Estimated by a model fitted to DFT

| formula | theory | work of separation [J/m²] |
|---|---|---|
| Co2AlSi2 (0001)/hexagonal Co (10-11) interface | ML-predicted r2SCAN+rVV10 | 3.9 |